Machine-learning estimates, not calculations

According to ML-predicted r²SCAN+rVV10, hexagonal Ru(0001)/hexagonal Pt<sub>2</sub>Si<sub>3</sub>(0001) has a W<sub>sep</sub> of 3.74 J m⁻². According to ML-predicted r²SCAN+rVV10, Mn5Si3-type Ti<sub>5</sub>Si<sub>3</sub>(10-10)/cubic CoSi<sub>2</sub>(110) has a W<sub>sep</sub> of 4.28 J m⁻². According to ML-predicted r²SCAN+rVV10, cubic Fe(110)/orthorhombic Cr<sub>3</sub>C<sub>2</sub>(101) has a W<sub>sep</sub> of 5.11 J m⁻². At the ML-predicted r²SCAN+rVV10 level, Nb(110) on a LaPO<sub>4</sub>(010) (monazite structure) substrate (remark: this method failed a lab check: a work of adhesion's change between two substrates) shows a W<sub>sep</sub> of 0.93 J m⁻². According to ML-predicted r²SCAN+rVV10, Ag(001) on a Li<sub>2</sub>O(110) (antifluorite structure) substrate (remark: this method failed a lab check: a work of adhesion's change between two substrates) has a W<sub>sep</sub> of 0.81 J m⁻². At the ML-predicted r²SCAN+rVV10 level, Fm-3m Rh(111) on Fm-3m Co(110) shows a W<sub>sep</sub> of 4.29 J m⁻². According to ML-predicted r²SCAN+rVV10, monoclinic CuAl(11-2)/cubic CsBr(110) (remark: this method failed a lab check: work of separation) has a W<sub>sep</sub> of 0.57 J m⁻². At the ML-predicted r²SCAN+rVV10 level, tetragonal AlGaAs<sub>2</sub>(100) [zincblende (110)]/cubic Rb<sub>2</sub>O(111) shows a W<sub>sep</sub> of 0.41 J m⁻². At the ML-predicted r²SCAN+rVV10 level, hexagonal YGa<sub>2</sub>(0001)/α-BaCu<sub>2</sub>Se<sub>2</sub>(100) (remark: this method failed a lab check: work of separation) shows a W<sub>sep</sub> of 2.67 J m⁻². According to ML-predicted r²SCAN+rVV10, Pd(111) on a WSi<sub>2</sub>(110) (molybdenum disilicide structure) substrate (remark: this method has passed no lab check, and failed one on pairs that react) has a W<sub>sep</sub> of 4.26 J m⁻². According to ML-predicted r²SCAN+rVV10, cubic CoSi<sub>2</sub>(111)/cubic RuAl(111) has a W<sub>sep</sub> of 5.01 J m⁻². At the ML-predicted r²SCAN+rVV10 level, tetragonal Zr<sub>3</sub>Ge(100)/kesterite-type Cu<sub>2</sub>ZnSnS<sub>4</sub>(100) (remark: this method failed a lab check: work of separation) shows a W<sub>sep</sub> of 3.21 J m⁻².